Crystal, Method, Remark, Result
"SiGe (Ge content 43.75%)/SiGe (Ge content 84.375%) heterojunction, (110) orientation, at the in-plane lattice constant of Si0.5Ge0.5", ML-HSE06+SOC, this method failed a lab check, VBM of Si0.5625Ge0.4375 relative to Si0.15625Ge0.84375 -0.41 eV
"AlGaAs (Al content 43.75%)/SiGe (Ge content 12.5%) heterojunction, (001) orientation, at the in-plane lattice constant of Si0.6875Ge0.3125", ML-HSE06+SOC, this method failed a lab check, VBM of Al0.4375Ga0.5625As relative to Si0.875Ge0.125 0.07 eV
"SiGe (Ge content 90.625%)/SiGe (Ge content 15.625%) heterojunction, (001) orientation, at the in-plane lattice constant of Si0.5Ge0.5", ML-HSE06+SOC, this method failed a lab check, VBM of Si0.09375Ge0.90625 relative to Si0.84375Ge0.15625 0.62 eV
Zn0.25Mg0.75S/Al0.3125Ga0.6875As0.1875P0.8125 on GaAs(001), ML-HSE06+SOC, this method failed a lab check, VBM of Zn0.25Mg0.75S relative to Al0.3125Ga0.6875As0.1875P0.8125 -1.88 eV
"CdSTe (Te content 87.5%)/In0.5Al0.5As0.75Sb0.25 heterojunction, (001) orientation, at the in-plane lattice constant of In0.25Al0.75Sb", ML-HSE06+SOC, this method failed a lab check, VBM of CdS0.125Te0.875 relative to In0.5Al0.5As0.75Sb0.25 -0.25 eV
"Hg0.25Zn0.75S0.9375Te0.0625/ZnSe heterojunction, (001) orientation, at the in-plane lattice constant of GaAs", ML-HSE06+SOC, this method failed a lab check, VBM of Hg0.25Zn0.75S0.9375Te0.0625 relative to ZnSe -0.12 eV
InAs0.6875P0.3125/CdSe on InAs(110), ML-HSE06+SOC, this method failed a lab check, VBM of InAs0.6875P0.3125 relative to CdSe 0.71 eV
"SiGe (Ge content 15.625%)/AlGaAs (Al content 18.75%) heterojunction, (001) orientation, at the in-plane lattice constant of Si", ML-HSE06+SOC, this method failed a lab check, VBM of Si0.84375Ge0.15625 relative to Al0.1875Ga0.8125As -0.24 eV
"Al0.9375Ga0.0625As0.375Sb0.625/InP heterojunction, (001) orientation, at the in-plane lattice constant of InAs0.625Sb0.375", ML-HSE06+SOC, this method failed a lab check, VBM of Al0.9375Ga0.0625As0.375Sb0.625 relative to InP 0.28 eV
"GaAsSb (Sb content 93.75%)/In0.5625Ga0.4375As0.5Sb0.5 heterojunction, (001) orientation, at the in-plane lattice constant of InAs", ML-HSE06+SOC, this method failed a lab check, VBM of GaAs0.0625Sb0.9375 relative to In0.5625Ga0.4375As0.5Sb0.5 0.20 eV
"GaSb/In0.8125Al0.1875As0.125P0.5625Sb0.3125 heterojunction, (001) orientation, at the in-plane lattice constant of Al0.3125Ga0.6875Sb", ML-HSE06+SOC, this method failed a lab check, VBM of GaSb relative to In0.8125Al0.1875As0.125P0.5625Sb0.3125 0.49 eV
"InAlAs (In content 50%)/CdMgS (Cd content 75%) heterojunction, (001) orientation, at the in-plane lattice constant of InAs", ML-HSE06+SOC, this method failed a lab check, VBM of In0.5Al0.5As relative to Cd0.75Mg0.25S 1.24 eV
"GaAs/Al0.375Ga0.625P0.6875Sb0.3125 heterojunction, (001) orientation, at the in-plane lattice constant of GaP", ML-HSE06+SOC, this method failed a lab check, VBM of GaAs relative to Al0.375Ga0.625P0.6875Sb0.3125 -0.09 eV
"InAlAs (In content 43.75%)/AlSb heterojunction, (001) orientation, at the in-plane lattice constant of In0.425Ga0.575As", ML-HSE06+SOC, this method failed a lab check, VBM of In0.4375Al0.5625As relative to AlSb -0.85 eV
"In0.1875Al0.8125As0.4375Sb0.5625/InAlAs (In content 18.75%) heterojunction, (110) orientation, at the in-plane lattice constant of InP", ML-HSE06+SOC, this method failed a lab check, VBM of In0.1875Al0.8125As0.4375Sb0.5625 relative to In0.1875Al0.8125As 0.58 eV
"CdSSe (Se content 87.5%)/ZnMgTe (Zn content 50%) heterojunction, (001) orientation, at the in-plane lattice constant of ZnTe", ML-HSE06+SOC, this method failed a lab check, VBM of CdS0.125Se0.875 relative to Zn0.5Mg0.5Te -0.58 eV